Learned estimates of DFT results for possibly hypothetical materials:

compound & theory & remark & work of separation W$_{sep}$ without relaxation [J m⁻²] \\
\hline
largely disordered Be$_{3}$Zr/amorphous Al$_{2}$O$_{3}$ interface, with 7 interfacial O atoms per nm² & ML-r²SCAN & a learned potential made the glass & 2.5 \\